crystal  functional  remark  result
hexagonal InGaO₃(11-20)/perovskite YScO₃(100)  ML-r2SCAN+rVV10 with HSE06 band edges  -  conduction band offset ΔEc (positive if lower in YScO₃) -3.11 eV
tetragonal AlGaAs₂(100) [zincblende (110)]/monoclinic SrNb₂O₆(010)  ML-r2SCAN+rVV10 with HSE06 band edges  -  conduction band offset ΔEc (positive if lower in SrNb₂O₆) 0.83 eV
Pm-3m Ca3PN(110) on P63/mmc MoSe2(0001)  ML-r2SCAN+rVV10 with HSE06 band edges  -  conduction band offset ΔEc (positive if lower in MoSe₂) 1.23 eV
tetragonal Cu₂S(100)/cubic Rb₃AuO(110)  ML-r2SCAN+rVV10 with HSE06 band edges  -  conduction band offset ΔEc (positive if lower in Rb₃AuO) -0.15 eV
orthorhombic Na₂PtO₂(010)/zinc-blende ZnTe(100)  ML-r2SCAN+rVV10 with HSE06 band edges  -  conduction band offset ΔEc (positive if lower in ZnTe) 0.58 eV
I41/amd In2S3(001) on I-42m Cu2CdGeTe4(001)  ML-r2SCAN+rVV10 with HSE06 band edges  -  conduction band offset ΔEc (positive if lower in Cu₂CdGeTe₄) -0.09 eV
spinel ZnCr₂O₄(100)/tetragonal AlGaAs₂(001) [zincblende (100)]  ML-r2SCAN+rVV10 with HSE06 band edges  -  conduction band offset ΔEc (positive if lower in AlGaAs₂) 0.75 eV
monoclinic B₄C(010)/cubic SrZrO₃(100)  ML-r2SCAN+rVV10 with HSE06 band edges  -  conduction band offset ΔEc (positive if lower in SrZrO₃) 0.94 eV
Pm-3m KMgF3(100) on F-43m ErNiSb(110)  ML-r2SCAN+rVV10 with HSE06 band edges  4f levels left out  conduction band offset ΔEc (positive if lower in ErNiSb) 2.43 eV
cubic RbCl(100)/cubic BeS(100), fit 3  ML-r2SCAN+rVV10 with HSE06 band edges  -  conduction band offset ΔEc (positive if lower in BeS) -0.19 eV
F-43m TbNiSb(110) on Immm CsS(101), fit 4  ML-r2SCAN+rVV10 with HSE06 band edges  4f levels left out  conduction band offset ΔEc (positive if lower in CsS) -0.24 eV
rhombohedral NaHoS₂(0001)/cubic Xe(111), fit 3  ML-r2SCAN+rVV10 with HSE06 band edges  4f levels left out  conduction band offset ΔEc (positive if lower in Xe) 0.17 eV
tetragonal SnO₂(110)/tetragonal Y₂Ge₂O₇(001)  ML-r2SCAN+rVV10 with HSE06 band edges  -  conduction band offset ΔEc (positive if lower in Y₂Ge₂O₇) -2.80 eV
monoclinic La₂Si₂O₇(001)/ferroelectric orthorhombic HfO₂(100)  ML-r2SCAN+rVV10 with HSE06 band edges  -  conduction band offset ΔEc (positive if lower in HfO₂) 0.99 eV
orthorhombic ThSe₂(101)/tetragonal Ba₂SnO₄(001)  ML-r2SCAN+rVV10 with HSE06 band edges  -  conduction band offset ΔEc (positive if lower in Ba₂SnO₄) -1.97 eV
P-3m1 CaO2H2(0001) on F-43m InP(100)  ML-r2SCAN+rVV10 with HSE06 band edges  -  conduction band offset ΔEc (positive if lower in InP) 1.69 eV